## Li2MnC2 (P-3m1), (0001) surface
ML-r²SCAN+D4 results
surface formation energy: 0.34 J/m2

## Ti$_{3}$Cu$_{7}$Au$_{4}$ (Cmmm, #65)
ML-r2SCAN meta-GGA results
elastic shear modulus: 52 GPa

## monoclinic Gd$_{2}$SiO$_{5}$
ML-HSE06 hybrid DFT results
high-frequency relative permittivity: 3.50

## Cs2KInAs2 (Ibam)
ML-r2SCAN meta-GGA results
r2SCAN-calculated ε$_{inf}$: 6.53

## β-Ga$_{1.75}$In$_{0.25}$O$_{3}$/β-AlGa$_{0.75}$In$_{0.25}$O$_{3}$ interface, (010) orientation, at the in-plane lattice constant of β-Al$_{0.5}$In$_{0.25}$Ga$_{1.25}$O$_{3}$
an ML model of a dielectric-dependent hybrid + SOC results
remark: this method failed a lab check
ΔE$_{v}$ (β-In$_{0.25}$Ga$_{1.75}$O$_{3}$ relative to β-AlIn$_{0.25}$Ga$_{0.75}$O$_{3}$): 0.04 eV

## Cu (001) deposited on ThO$_{2}$ (110) (fluorite structure)
ML-r²SCAN+rVV10 with HSE06 band edges results
electron injection barrier: 3.01 eV

## C$_{9}$H$_{6}$DyBr$_{3}$O$_{7}$ (P$\bar{1}$, #2)
ML-r²SCAN+rVV10 results
m$_{h}$: 6.3 m₀

## Sc$_{2}$MnGa$_{5}$ (I4/mmm, #139)
ML-r2SCAN meta-GGA results
electrical resistivity at 300 K: 25.3 uOhm cm

## GaC$_{4}$N$_{2}$H$_{4}$F$_{3}$ (C2/c, #15)
ML-HSE06 hybrid DFT results
predicted VBM–CBM gap: 4.88 eV

## amorphous Ge19Sb5Se31Te45
an ML model of a learned potential results
dens.: 4.93 g/cm³

## 1L-MoSe$_{2}$ contacted by ZrTe$_{2}$
ML-r²SCAN+rVV10 results
work per unit area to rigidly separate the interface: 0.27 J/m2

## P6$_{3}$/mmc Ho (10$\bar{1}$0)/Pm$\bar{3}$m Ca$_{3}$PN (110)
ML-r²SCAN+rVV10 with HSE06 band edges results
remark: this method failed a lab check; 4f levels left out
electron injection barrier: 0.59 eV

## I4/mcm Hf$_{2}$Ge (211)/I4$_{1}$/a NbO$_{2}$ (101)
ML-r²SCAN+rVV10 with HSE06 band edges results
remark: this method failed a lab check
electron injection barrier: 0.37 eV

## LaSc$_{0.75}$Al$_{0.25}$O$_{3}$/Ag$_{0.5}$K$_{0.5}$NbO$_{3}$ interface, (001) orientation, at the in-plane lattice constant of AgNbO$_{3}$
an ML model of a dielectric-dependent hybrid + SOC results
remark: this method failed a lab check
ΔE$_{c}$ (K$_{0.5}$Ag$_{0.5}$NbO$_{3}$ relative to LaAl$_{0.25}$Sc$_{0.75}$O$_{3}$): -3.33 eV

## In0.5Ga0.5As/In0.5Al0.5P on In0.6875Ga0.3125P(001)
ML-HSE06 + SOC results
remark: this method failed a lab check
ΔE$_{v}$ (In$_{0.5}$Ga$_{0.5}$As relative to In$_{0.5}$Al$_{0.5}$P): 0.79 eV

## LiCa$_{2}$AlSi$_{2}$ (P$\bar{6}$m2, #187)
ML-r2SCAN meta-GGA results
predicted VBM–CBM gap: 0.00 eV

## SrCdB$_{2}$O$_{5}$ (C2, #5)
ML-r2SCAN meta-GGA results
predicted VBM–CBM gap: 3.61 eV

## C$_{10}$H$_{12}$CuN$_{8}$O (R3m, #160)
ML-HSE06 hybrid DFT results
predicted VBM–CBM gap: 3.70 eV

## PbHf$_{0.5}$Zr$_{0.5}$O$_{3}$/CaZrO$_{3}$ interface, (001) orientation, at the in-plane lattice constant of LaScO$_{3}$
an ML model of a dielectric-dependent hybrid + SOC results
remark: this method failed a lab check
ΔE$_{c}$ (CaZrO$_{3}$ relative to PbZr$_{0.5}$Hf$_{0.5}$O$_{3}$): 1.59 eV

## Al$_{4}$GaFe$_{3}$Se$_{9}$O$_{3}$ (P4/nmm, #129), (102) surface, from the bulk band edges
ML-r2SCAN meta-GGA results
ionization potential (IP): 5.97 eV

## 1L-GeS contacted by VSe$_{2}$
ML-r²SCAN+rVV10 results
work per unit area to rigidly separate the interface: 0.33 J/m2

## TlAcSeS (P21)
ML-r²SCAN+rVV10 results
E$_{form}$: -1.68 eV atom⁻¹

## Ti$_{5}$Rh$_{4}$Au (P$\bar{6}$m2, #187), (0001) surface
ML-r2SCAN meta-GGA results
workfunction: 4.29 eV

## 2L-VLiP$_{2}$Se$_{6}$
ML-r²SCAN+rVV10 results
remark: this method failed a lab check
separation work: 0.249 J/m2